formula, symmetry, system, functional, result
Pt6Ru5Mn, "Cmmm, orthorhombic", -, ML-r²SCAN, G-modulus 138 GPa
NbSc3N4, "I4/mmm, tetragonal", "neutral V_N defect, N-rich", ML-r²SCAN, formation enthalpy 3.57 eV